A fitted model's guesses:

| Formula | Method | Remark | Result |
|---|---|---|---|
| In0.3125Al0.6875As0.6875Sb0.3125/Al0.6875Ga0.3125Sb on InAs(110) | ML-HSE06 + SOC | this method failed a lab check | valence-band edge of In0.3125Al0.6875As0.6875Sb0.3125 above that of Al0.6875Ga0.3125Sb -0.33 eV |
| Zn0.625Cd0.375S0.625Se0.375/ZnSe interface, strained to InP (001) | ML-HSE06 + SOC | this method failed a lab check | valence-band edge of Zn0.625Cd0.375S0.625Se0.375 above that of ZnSe -0.33 eV |
| HgS/In0.625Ga0.375As0.6875Sb0.3125 interface, strained to ZnTe (001) | ML-HSE06 + SOC | this method failed a lab check | valence-band edge of HgS above that of In0.625Ga0.375As0.6875Sb0.3125 -0.70 eV |
| MgS0.9375Se0.0625/Ge on ZnSe(110) | ML-HSE06 + SOC | this method failed a lab check | valence-band edge of MgS0.9375Se0.0625 above that of Ge -2.49 eV |
| ZnSe/In0.25Al0.75As0.125P0.875 interface, strained to GaAs (001) | ML-HSE06 + SOC | this method failed a lab check | valence-band edge of ZnSe above that of In0.25Al0.75As0.125P0.875 -0.19 eV |
| GaAs/GaP1−xSbx (x = 0.1875) interface, strained to Al0.875Ga0.125As (110) | ML-HSE06 + SOC | this method failed a lab check | valence-band edge of GaAs above that of GaP0.8125Sb0.1875 0.00 eV |
| In0.1875Al0.4375Ga0.375As0.8125P0.1875/In0.75Ga0.25As0.3125P0.6875 on GaAs0.8125P0.1875(001) | ML-HSE06 + SOC | this method failed a lab check | valence-band edge of In0.1875Al0.4375Ga0.375As0.8125P0.1875 above that of In0.75Ga0.25As0.3125P0.6875 -0.11 eV |
| Si1−xGex (x = 0.75)/GaAs1−xPx (x = 0.125) interface, strained to Ge (110) | ML-HSE06 + SOC | this method failed a lab check | valence-band edge of Si0.25Ge0.75 above that of GaAs0.875P0.125 0.46 eV |